- a-(La<sub>2</sub>O<sub>3</sub>)<sub>0.397</sub>(SiO<sub>2</sub>)<sub>0.582</sub>(Sc<sub>2</sub>O<sub>3</sub>)<sub>0.021</sub>: ML-r2SCAN (remark: a learned potential made the glass) formation energy -3.4 eV/atom
- a-Si<sub>0.72</sub>La<sub>0.28</sub>O<sub>0.969</sub>N<sub>0.594</sub>: ML-r2SCAN (remark: a learned potential made the glass) formation energy -2.4 eV/atom
- a-Ge<sub>27</sub>Se<sub>22</sub>S<sub>51</sub> (at.%): ML-r2SCAN+D3 (remark: a learned potential made the glass) formation energy -0.2 eV/atom
- amorphous Si45Y45Ti10 oxynitride with 37% N: ML-r2SCAN (remark: a learned potential made the glass) formation energy -2.6 eV/atom
- amorphous Si88Sr12 oxynitride with 9% N: ML-r2SCAN (remark: a learned potential made the glass) formation energy -2.8 eV/atom
- a-Ge<sub>19</sub>As<sub>26</sub>Te<sub>44</sub>Se<sub>11</sub> (at.%): ML-r2SCAN+D3 (remark: a learned potential made the glass) formation energy 0.1 eV/atom
- a-As<sub>23</sub>Te<sub>42</sub>Se<sub>35</sub> (at.%): ML-r2SCAN+D3 (remark: a learned potential made the glass) formation energy 0.1 eV/atom
- a-Al<sub>0.52</sub>Si<sub>0.48</sub>O<sub>1.139</sub>N<sub>0.4</sub>: ML-r2SCAN (remark: a learned potential made the glass) formation energy -2.5 eV/atom
- amorphous Sc66S34 oxynitride with 27% N: ML-r2SCAN (remark: a learned potential made the glass) formation energy -2.6 eV/atom
- a-(GeO<sub>2</sub>)<sub>0.942</sub>(Al<sub>2</sub>O<sub>3</sub>)<sub>0.058</sub>: ML-r2SCAN (remark: a learned potential made the glass) formation energy -2.2 eV/atom
- amorphous Sc53Si31Mg16 oxynitride with 35% N: ML-r2SCAN (remark: a learned potential made the glass) formation energy -2.6 eV/atom
- amorphous Mg45As31Sr24 oxide: ML-r2SCAN (remark: a learned potential made the glass) formation energy -2.7 eV/atom